formula  symmetry  theory  compression modulus [GPa]
Mg27Te16Se7S4  R3m  ML-r2SCAN+rVV10  43
NdGaPbS6O10  Imma  ML-r2SCAN meta-GGA  68